Machine-learning estimates, not calculations

Compound	Method	Remark	Work of separation [J/m²]
hexagonal Ti2GaN(0001)/tetragonal HfH2(112) interface	surrogate r2SCAN+rVV10	-	2.98
hexagonal Er(0001)/cubic RuAl(100) interface	surrogate r2SCAN+rVV10	-	5.04
TiSi2(010) (Cmcm)/cubic CoSi2(110) interface	surrogate r2SCAN+rVV10	-	3.36
orthorhombic IrGe(001)/cubic YPt2(100) interface	surrogate r2SCAN+rVV10	-	3.39
rhombohedral KSmS2(10-11)/cubic MgO(100) interface	surrogate r2SCAN+rVV10	-	0.27
Pmn21 Cu3PSe4(010) on P63mc ZnS(10-10)	surrogate r2SCAN+rVV10	-	0.54
hexagonal Hf(0001)/trigonal TiS2(0001) interface	surrogate r2SCAN+rVV10	this method failed a lab check: work of separation	3.25
Im-3m V(100) on I-42m Ag2ZnSnS4(001)	surrogate r2SCAN+rVV10	this method failed a lab check: work of separation	3.74
cubic Ta(110)/cubic Co2MnGa(110) interface	surrogate r2SCAN+rVV10	-	4.9
rhombohedral Pt2Te3(0001)/hexagonal MoP(0001) interface	surrogate r2SCAN+rVV10	-	2.44
cubic Mo(110)/tetragonal TlAlF4(001) interface	surrogate r2SCAN+rVV10	this method failed a lab check: work of separation	0.38
tetragonal W5Si3(100)/rhombohedral Al2O3(01-12) interface	surrogate r2SCAN+rVV10	this method failed a lab check: work of separation	1.64
Na(110)/TiSi(001)	surrogate r2SCAN+rVV10	this method has passed no lab check, and failed one on pairs that react	1.03
cubic ZnTe(111)A/trigonal SrMg2As2(0001) interface	surrogate r2SCAN+rVV10	-	0.69
P63/mmc Cr2AlC(0001) on Cmcm SrSn(001)	surrogate r2SCAN+rVV10	-	2.22
hexagonal NbSi2(10-10)/cubic TmIn3(110) interface	surrogate r2SCAN+rVV10	-	2.65
tetragonal Ta3B2(110)/hexagonal NiSb(10-10) interface	surrogate r2SCAN+rVV10	-	2.67
P4/mmm CoPt(101) on Fm-3m Na2S(111)	surrogate r2SCAN+rVV10	this method failed a lab check: work of separation	0.58
tetragonal Fe2B(101)/cubic ThTe(110) interface	surrogate r2SCAN+rVV10	-	2.79
hexagonal Dy(0001)/hexagonal Hf5Si3(10-10) interface	surrogate r2SCAN+rVV10	-	3.03
trigonal SiTe2(0001)/cubic TiIr3(100) interface	surrogate r2SCAN+rVV10	-	3.06
Pnma NiGe(001) on P63/mmc Sr(0001)	surrogate r2SCAN+rVV10	-	2.01
hexagonal Nb3Te4(10-10)/cubic InTe(110) interface	surrogate r2SCAN+rVV10	-	1.03
cubic PrMg2(111)/cubic Cs2PbCl6(100) interface	surrogate r2SCAN+rVV10	this method failed a lab check: work of separation	0.95